formula; symmetry; theory; valence-band hole effective mass [m_e]
Cr₃Bi₅S₁₂; No. 6; ML-r²SCAN+rVV10; 1.46
(NH₄)₂TeCl₆; No. 225; ML-r²SCAN+rVV10; 1.78
Cu3Ta7O19; P63; ML-r²SCAN+U; 6.6
Ca3FeAlGe3O12; Ia-3; ML-r²SCAN+U; 12.3